Calculated results with some random noise added

baddeleyite-type HfO2, Sc_Hf-F_i pair | approximate hybrid DFT (HSE06) (remark: Sc_Hf–F_i can rearrange into a lower defect; F_i can rearrange into a lower defect) | E_b for E_F = E_v + E_g/2 (positive = bound): 0.04 eV
c-Si, As_Si-Ge_Si pair | approximate hybrid DFT (HSE06) | E_b for As_Si⁺ + Ge_Si⁰ -> (As_Si–Ge_Si)⁺ (positive = bound): 0.01 eV
α-quartz O2Si (P3_221), Mg_Si-K_i pair | approximate hybrid DFT (HSE06) (remark: the host may rearrange around Mg_Si–K_i(+1); Mg_Si–K_i(+1) may not be converged; the host may rearrange around Mg_Si(+1); a lower state of Mg_Si(+1) may be missing) | E_b for p-type limit, E_F = E_v (positive = bound): 0.56 eV
4H-CSi, complex formed by a silicon-on-carbon antisite defect and a vanadium substitutional on silicon | approximate hybrid DFT (HSE06) | E_b for Si_C⁺ + vanadium_Si⁺ + h⁺ -> (Si_C–vanadium_Si)³⁺ (positive = bound): 1.52 eV